Within ML-DFT (r2SCAN), CaNi7Bi5 (R3m) is found to have a reflectance at a wavelength of 550 nm of 48.8 %.
Zn2Sr2La (P4/mbm) was studied in ML-DFT (r2SCAN), where its reflectance at a wavelength of 550 nm equals 61.4 %.
Within ML-r2SCAN+rVV10, BiFe (P4/nmm) is found to have a reflectance at a wavelength of 550 nm of 54.7 %.
Y12Zn5Ag5B2 (P2/c) was studied in ML-DFT (r2SCAN), where its reflectance at a wavelength of 550 nm equals 49.0 %.
Within ML-DFT (r2SCAN), CuCo3Sc3MgSr2As4 (P4/mmm) is found to have a reflectance at a wavelength of 550 nm of 40.5 %.
Ru9Pd2Rh (P4/mmm) was studied in ML-DFT (r2SCAN), where its reflectance at a wavelength of 550 nm equals 78.2 %.
Zr3RhAl3In2 (P-62m) was studied in ML-DFT (r2SCAN), where its reflectance at a wavelength of 550 nm equals 49.3 %.
Within ML-DFT (r2SCAN), Sc4SbN3 (P63/mmc) is found to have a reflectance at a wavelength of 550 nm of 41.4 %.
NiTa2Se4 (P-3m1) was studied in ML-r2SCAN+rVV10, where its reflectance at a wavelength of 550 nm equals 34.6 %.
Within ML-DFT (r2SCAN), Zn3RhGa4 (Pm) is found to have a reflectance at a wavelength of 550 nm of 62.9 %.
BeNi2Li (Fm-3m) was studied in ML-DFT (r2SCAN), where its reflectance at a wavelength of 550 nm equals 60.3 %.
TaPd6Au5 (Pmmm) was studied in ML-DFT (r2SCAN), where its reflectance at a wavelength of 550 nm equals 61.3 %.
MgZnHf4C2 (P-6m2) was studied in ML-DFT (r2SCAN), where its reflectance at a wavelength of 550 nm equals 40.4 %.
Y8V2Ge (C2/m) was studied in ML-DFT (r2SCAN), where its reflectance at a wavelength of 550 nm equals 51.1 %.
Bi2InSe (P21/m) was studied in ML-r2SCAN+rVV10, where its reflectance at a wavelength of 550 nm equals 56.1 %.
AuIrSe4 (P2/m) was studied in ML-DFT (r2SCAN), where its reflectance at a wavelength of 550 nm equals 46.3 %.
Within ML-DFT (r2SCAN), Zn6AgRh (Fmmm) is found to have a reflectance at a wavelength of 550 nm of 62.0 %.
Au2ZnAlSc4 (Amm2) was studied in ML-DFT (r2SCAN), where its reflectance at a wavelength of 550 nm equals 49.3 %.
Within ML-r2SCAN+rVV10, Sc5Sb4As (I4/mmm) is found to have a reflectance at a wavelength of 550 nm of 43.2 %.
Within ML-DFT (r2SCAN), Pt3Sn4Ga18In2 (P-3m1) is found to have a reflectance at a wavelength of 550 nm of 76.0 %.
Within ML-r2SCAN+rVV10, Sn7Ga2Ti12As (P-6c2) is found to have a reflectance at a wavelength of 550 nm of 47.2 %.
GaSn5Sr (P4/mmm) was studied in ML-DFT (r2SCAN), where its reflectance at a wavelength of 550 nm equals 74.9 %.
ZnTi4GeC2 (P-6m2) was studied in ML-DFT (r2SCAN), where its reflectance at a wavelength of 550 nm equals 45.8 %.
Within ML-DFT (r2SCAN), Sc2ZrAu6 (C2/m) is found to have a reflectance at a wavelength of 550 nm of 47.3 %.
Ga3In4PtBa2 (P-4m2) was studied in ML-DFT (r2SCAN), where its reflectance at a wavelength of 550 nm equals 59.4 %.
Within ML-DFT (r2SCAN), Fe3CrIn2 (R-3m) is found to have a reflectance at a wavelength of 550 nm of 55.3 %.
LaAsSb2 (P4/mmm) was studied in ML-r2SCAN+rVV10, where its reflectance at a wavelength of 550 nm equals 66.5 %.
Within ML-DFT (r2SCAN), SnMo2Zr (Ama2) is found to have a reflectance at a wavelength of 550 nm of 56.6 %.
Within ML-DFT (r2SCAN), RuCo2Si (Fm-3m) is found to have a reflectance at a wavelength of 550 nm of 56.6 %.
Ga6Zn2Al9Y8K3 (P4/n) was studied in ML-DFT (r2SCAN), where its reflectance at a wavelength of 550 nm equals 54.3 %.
Within ML-DFT (r2SCAN), InMg3Sr (P4/nmm) is found to have a reflectance at a wavelength of 550 nm of 67.0 %.
Within ML-DFT (r2SCAN), AuSn5Ge (P3m1) is found to have a reflectance at a wavelength of 550 nm of 69.0 %.